These calculated values have been blurred a little, so none is exact.

System: monolayer phosphorene on ZrSiS; functional: approximate r2SCAN+rVV10; unrelaxed work of separation: about 0.2 J/m².
Using approximate HSE06, we find that the binding energy (positive if they attract) (between neutral defects) for substitutional N on the P site paired with the P vacancy (N_P–V_P) in indium phosphide is about 0.48 eV.
The electron barrier from the lower sheet into the upper that approximate r2SCAN+rVV10 with HSE06 band edges assigns to a SnS2/TiNBr van der Waals heterostructure is about 0.6 eV.
The short answer is that the approximate HSE06 transition level below conduction band (+1/0) for Nb on Zr's site next to a vacancy of Zr in monoclinic ZrO2 (P21/c) (remark: the host may rearrange around Nb_Zr–v_Zr(+1); the host may rearrange around Nb_Zr–v_Zr(0)) is 3.38 eV.
Checked the approximate HSE06 binding energy (positive if they attract) (between neutral defects) for substitutional Ga paired with Ni at an interstitial site (Ga_Si–Ni_i) in silicon and got about 0.46 eV.
Approximate r²SCAN puts the unrelaxed work of separation for a-ZrO2 with a BaPt overlayer (remark: a learned potential made the glass) at 2.0 J/m².
In approximate HSE06, the binding energy (positive if they attract) (C_O(-2) + Ti_Al(-1) → C_O–Ti_Al(-3)) associated with substitutional C on the O site paired with substitutional Ti on the Al site (C_O–Ti_Al) in sapphire (alumina) (remark: C_O–Ti_Al(-3) has rearranged away from the named sites) is about -0.5 eV.
